Machine-learning estimates, not calculations

zircon-type ZrSiO4 [No. 141], Ag diffusing interstitially, doubly positive; ML-DFT-HSE06; migration barrier: 0.24 eV
monoclinic HfO2 [No. 14], vacancy–Hf complex (V(Hf)–Hf(O)); ML-DFT-HSE06; E_b for (Hf(O)–V(Hf))^0 from Hf(O)^4+ + V(Hf)^4- (isolated defects minus complex): 6.29 eV
cubic Sc2O3 [Ia-3], vacancy of Sc next to interstitial Na; surrogate DFT-HSE06; E_b for (V(Sc)–Na(i))^+ from V(Sc)^0 + Na(i)^+ (isolated defects minus complex): 1.38 eV
beta-Si3N4 [No. 176], Cr–Y complex (Cr(i)–Y(Si)); estimated DFT-HSE06 (remark: shallow levels aren't counted); (2+/+) defect level above the top of the valence band: 0.74 eV
C [No. 227], Mg–In complex (Mg(C)–In(C)); estimated DFT-HSE06; E_b for neutral defects (isolated defects minus complex): 6.53 eV
α-quartz SiO2, Na–N complex (Na(Si)–N(O)); ML-predicted DFT-HSE06 (remark: shallow levels aren't counted); (3−/4−) defect level above the top of the valence band: 5.87 eV
monoclinic ZrO2 [No. 14], Cu diffusing interstitially, net charge 0; ML-DFT-r2SCAN; migration barrier: 1.82 eV
rutile SnO2 [No. 136], N diffusing interstitially, doubly positive; ML-predicted DFT-HSE06; migration barrier: 1.2 eV
2H-AlN, Cr–Fe complex (Cr(i)–Fe(Al)); surrogate DFT-HSE06 (remark: shallow levels aren't counted); (3+/2+) defect level above the top of the valence band: 0.41 eV
wurtzite ZnO [P63mc], Al on Zn's site next to S on O's site; ML-DFT-HSE06; E_b for (Al(Zn)–S(O))^+ from Al(Zn)^+ + S(O)^0 (isolated defects minus complex): -0.33 eV
corundum (Al2O3), Ta–Sc complex (Ta(Al)–Sc(Al)); ML-estimated DFT-HSE06 (remark: shallow levels aren't counted); (+/0) defect level above the top of the valence band: 5.64 eV
tetragonal TiSrO3 [No. 140], P diffusing interstitially, singly positive; ML-DFT-HSE06; migration barrier: 1.3 eV
bixbyite In2O3 [Ia-3], interstitial N next to interstitial Ni; ML-estimated DFT-HSE06 (remark: shallow levels aren't counted); (4+/3+) defect level above the top of the valence band: 0.43 eV
2H-MoS2, Se–Ca complex (Se(S)–Ca(Mo)); surrogate DFT-HSE06 (remark: shallow levels aren't counted); (−/2−) defect level above the top of the valence band: 0.64 eV
Ge [Fd-3m], Cd migration by the interstitial mechanism, diamond-cubic, charge 0; ML-DFT-r2SCAN; migration barrier: 0.78 eV
SiC [F-43m], Fe migration by the interstitial mechanism, 3C, charge +1; ML-estimated DFT-r2SCAN; migration barrier: 2.24 eV
wurtzite BeO, Mo–Br complex (Mo(Be)–Br(O)); ML-estimated DFT-HSE06 (remark: shallow levels aren't counted); (0/−) defect level above the top of the valence band: 7.16 eV
ZnGaInO4 [No. 10], Ta–Li complex (Ta(In)–Li(In)), alloy in an ordered configuration; surrogate DFT-HSE06 (remark: shallow levels aren't counted); (2+/+) defect level above the top of the valence band: 0.06 eV
hexagonal La2O3, P–In complex (P(O)–In(La)); ML-DFT-HSE06 (remark: shallow levels aren't counted); (7+/5+) defect level above the top of the valence band: 1.38 eV
SnO [P4/nmm], W migration by the interstitial mechanism, tetragonal, charge +4; ML-estimated DFT-r2SCAN; migration barrier: 1.15 eV
rhombohedral AlLaO3 [No. 167], W diffusing interstitially, triply positive; surrogate DFT-r2SCAN; migration barrier: 2.13 eV
zircon-type HfSiO4 [No. 141], As diffusing interstitially, singly positive; ML-DFT-r2SCAN; migration barrier: 0.7 eV
2H-WSe2 [P63/mmc], Si on W's site next to a vacancy of Se; ML-estimated DFT-HSE06; E_b for (Si(W)–V(Se))^0 from Si(W)^0 + V(Se)^0 (isolated defects minus complex): 0.34 eV
GeO2 [P42/mnm], Br migration by the interstitial mechanism, rutile, charge +1; surrogate DFT-HSE06; migration barrier: 0.71 eV
2H-WS2 [No. 194], Sn–Se complex (Sn(W)–Se(S)); ML-DFT-HSE06; E_b for E_F at the CBM (isolated defects minus complex): -0.1 eV
Mo [Im-3m], Ca migration by the vacancy mechanism, bcc, on Mo's site, paired with a vacancy of Mo; surrogate DFT-r2SCAN; migration barrier: 1.66 eV
zinc-blende SiGe, Co–C complex (Co(Ge)–C(Si)), alloy in an ordered configuration; surrogate DFT-HSE06; E_b for neutral defects (isolated defects minus complex): 0.41 eV
periclase (MgO), O–Zr complex (O(i)–Zr(Mg)); surrogate DFT-HSE06; E_b for (Zr(Mg)–O(i))^- from Zr(Mg)^+ + O(i)^2- (isolated defects minus complex): 1.71 eV
ZrHfO4 [No. 7], vacancy–B complex (V(Hf)–B(Zr)), alloy in an ordered configuration; estimated DFT-HSE06; E_b for (B(Zr)–V(Hf))^- from B(Zr)^- + V(Hf)^0 (isolated defects minus complex): 1.04 eV
rhombohedral YOF [No. 166], Si diffusing interstitially, doubly negative; estimated DFT-HSE06; migration barrier: 1.69 eV
rutile TiO2 [No. 136], Co–Zn complex (Co(i)–Zn(Ti)); surrogate DFT-HSE06; E_b for (Zn(Ti)–Co(i))^4+ from Zn(Ti)^+ + Co(i)^3+ (isolated defects minus complex): 0.47 eV
alpha-GaN, Si–Mn complex (Si(N)–Mn(Ga)); estimated DFT-HSE06; E_b for E_F at the VBM (isolated defects minus complex): 0.94 eV